Machine-learning estimates, not calculations

Calculations on the Ge_Zr-Zn_Zr pair in HfZrO4 (Pc) (an ordered alloy) with ML-HSE06 (remark: shallow levels aren't counted) yield a +1/0 charge-state transition energy above the VBM of 0.7 eV.

Calculations on Cd on Hf's site next to Mg on Hf's site in m-HfO2 with ML-HSE06 (remark: shallow levels aren't counted) yield a (0/-1) level measured from the valence band maximum of 1.01 eV.

Calculations on a single H interstitial paired with O at a site normally held by Ge at nearest-neighbour distance in Ge-I with ML-HSE06 (remark: shallow levels aren't counted) yield a +1/-1 ionization level above the VBM of 0.53 eV.

Calculations on an empty N lattice site adjacent to the Mo-on-Ga substitution in wurtzite GaN with ML-estimated HSE06 (remark: shallow levels aren't counted) yield a transition level above valence band (+3/+2) of 0.85 eV.

Calculations on a nearest-neighbor pair of P in place of one Si atom and a Nb_Si substitution in 4H-SiC (P63mc) with ML-HSE06 (remark: shallow levels aren't counted) yield an energy of the +2/+1 transition above the valence band top of 1.27 eV.

With ML-estimated HSE06, we obtain for W on Zn's site next to interstitial Be in InGaZnO4 (P2/m) (an ordered alloy) (remark: shallow levels aren't counted) a transition level for +6/+5 relative to the VBM of 1.16 eV.

With ML-estimated HSE06, we obtain for an extra, interstitial carbon atom paired with a fluorine interstitial in zircon, ZrSiO4 (remark: shallow levels aren't counted) a thermodynamic 0/-1 level above the valence band of 3.97 eV.

With surrogate HSE06, we obtain for the Si_Zr substitutional defect in the first coordination shell of the Ge_Zr substitutional defect in m-ZrO2 (remark: shallow levels aren't counted) a transition level above valence band (+1/0) of 0.81 eV.

With estimated HSE06, we obtain for a nearest-neighbor pair of an O interstitial and the Al vacancy in α-Al2O3 (remark: shallow levels aren't counted) a ε(+1/0) − E_V of 1.24 eV.

With ML-estimated HSE06, we obtain for the nearest-neighbour configuration of Ti at a site normally held by Al and the Si_Al substitutional defect in zinc-blende AlAs (remark: shallow levels aren't counted) a ε(+2/+1) referenced to the valence band edge of 0.66 eV.

With estimated HSE06, we obtain for substitutional Ti on the B sublattice next to interstitial Cr in h-BN (P63/mmc) (remark: shallow levels aren't counted) a thermodynamic charge transition level (+1/0) from the valence band of 3.55 eV.

Calculations on the nearest-neighbour configuration of an extra Fe atom between lattice sites and a vacancy left by a missing Sr atom in tetragonal SrTiO3 with ML-estimated HSE06 (remark: shallow levels aren't counted) yield a transition level above valence band (+3/+1) of 0.62 eV.

Calculations on a nearest-neighbor pair of tin replacing a silicon atom and lithium at a silicon site in α-quartz SiO2 with estimated HSE06 (remark: shallow levels aren't counted) yield a thermodynamic charge transition level (-2/-3) from the valence band of 4.32 eV.

Calculations on interstitial Cl next to interstitial vanadium (V, which isn't a vacancy) in 2H-MoS2 (P63/mmc) with ML-estimated HSE06 (remark: shallow levels aren't counted) yield a (+/2+) thermodynamic transition level above the valence band edge of 0.47 eV.

Calculations on N on O's site next to Sr on Y's site in bixbyite Y2O3 with ML-predicted HSE06 (remark: shallow levels aren't counted) yield a position of the +3/+1 level above the VBM of 1.59 eV.

With surrogate HSE06, we obtain for O on Ge's site next to P on Si's site in zinc-blende SiGe (F-43m) (an ordered alloy) (remark: shallow levels aren't counted) a +1/0 ionization level above the VBM of 0.77 eV.